Estimates, from a fitted model

For each compound: ML-estimated static dielectric constant; ML-estimated formation enthalpy [eV/at.]; ML-estimated forbidden gap [eV]; ML-estimated Debye θ [K]
BaK2O12V4, 9.5 -2.6 2.76 307
Cs3V3O8 (space group P-3m1), 11.7 -2.5 1.42 249
O22Se3V4Zn3, 9.6 -1.7 2.61 381
FeGdO4Sr, 24.8 -2.9 2.43 430
Ba6Dy2Hf2Ir3O19, 18.5 -2.8 0.88 351
BiO3Sm, 30.9 -2.5 2.85 280
Sr1.9Ca0.1TiO4, 46.7 -3.4 3.51 512
Nd2B6H6S15 (space group C2/c), 8.0 -0.75 3.22 272
Na2La2Ti2.85Zr0.15O10, 66 -3.3 3.49 504
Zr0.93Ti0.07O2, 28.6 -3.7 4.47 586
BaCO5Sn, 11.6 -2.3 4.34 355
PbTi0.83Te0.17O3 (space group P4mm, tetragonal), 136 -2.3 3.54 294
HoNbO6Ti, 25.6 -3.4 3.66 481
S7Sb2Zn2, 19.8 -0.42 1.99 226
Ba2YbNb0.9Ta0.1Ce0.018O6.04, 34.2 -3.5 3.88 397
GdO4Sb, 13.4 -2.7 4.31 407